* Zr2Ni on top of AlAs(110): ML-DFT (r2SCAN) interface energy 0.0 J m⁻²
* MgZnBe4N4 in P-3m1: ML-DFT (r2SCAN) effective mass of a hole (m*h) 1.2 m₀